## MnSbSeS2I4 in #29
ML-HSE06 results
predicted bandgap: 1.2 eV

## Cs6Sm2Mg3Br18 in R3
ML-r2SCAN+rVV10 results
compression modulus: 19 GPa

## ML SnSe2 contacted by Al(111)
ML-r2SCAN+rVV10 with HSE06 band edges results
remark: this method failed a lab check
n-type Schottky barrier: 0.4 eV

## CoK3O4(10-2) surface in #6, from the bulk band edges
ML-r²SCAN results
VBM depth below vacuum: 3.5 eV

## Ir14Co2MnSr7 in #213
ML-r²SCAN results
compression modulus: 145 GPa

## GaN(0001)/Nb3Au interface
ML-r²SCAN results
interfacial energy: 0.8 J/m2

## Ag4Au4Al in I4/mmm
ML-r²SCAN results
compression modulus: 127 GPa

## BiScO3/CaSnO3 interface on a (001) CaZr0.75Ti0.25O3 substrate
an ML model of a dielectric-dependent hybrid + SOC results
remark: this method failed a lab check
band offset CBM(CaSnO3) − CBM(BiScO3): -0.2 eV

## GdFe4As2 in Pnnm
ML-r²SCAN results
predicted bandgap: 0.0 eV

## Al6NdLa5O18(10-10) surface in #150
ML-r²SCAN results
surface formation energy: 1.6 J/m2

## Cd3V3Al3Th15Sb2P9 in #2
ML-r²SCAN results
formation enthalpy: -1.0 eV/atom

## Pd2NbSe4 in #55
ML-r2SCAN+rVV10 results
formation enthalpy: -0.6 eV/atom

## RaSO4 in Cmcm, (110) surface
ML-r²SCAN results
VBM depth below vacuum: 6.5 eV

## Pd7Se2(001) (P21/c)/SiGe(110) (F-43m) interface, lattice match 2
ML-r2SCAN+rVV10 with HSE06 band edges results
remark: this method failed a lab check
n-type Schottky barrier: 0.8 eV

## monolayer MoSi2N4 on Ta(111)
ML-r2SCAN+rVV10 results
rigid work of separation: 0.6 J/m2

## In5Cd2Ba4Ge12 in #6
ML-r²SCAN results
shear modulus G: 28 GPa

## Cu3Ir2Y in #44
ML-r²SCAN results
predicted bandgap: 0.0 eV

## V2F7 in #15
ML-r2SCAN+U and HSE06 results
electronic contribution to the dielectric constant: 2.5

## Sr3Rh2O6 in I4/mmm, Rh on Sr's site
ML-DD-RSH-CAM results
remark: further charges may be stable
trap level Et − Ev (-/0): 2.3 eV

## PaN(100) (Fm-3m)/Hf5Si3(0001) (P63/mcm) junction
ML-r2SCAN+rVV10 results
remark: this method failed a lab check
work of interfacial separation: 3.0 J/m2

## BaGa(BO3)F2 in P63/m, Te on F's site
ML-r2SCAN with HSE06 band edges results
remark: further charges may be stable
trap level Et − Ev (0/+): 2.8 eV

## P42/mnm SnO2(100) on P-3m1 CaZn2P2(10-11)
ML-r2SCAN+rVV10 with HSE06 band edges results
band offset VBM(SnO2) − VBM(CaZn2P2): -3.4 eV

## Cr6ZrGe6 in #38, Cr–Ge antisite pair, charge: 0
ML-r²SCAN results
close anti-site pair energy: 2.0 eV

## Y3Ca3N5 in #2
ML-r2SCAN and PBEsol+U results
static k value: 29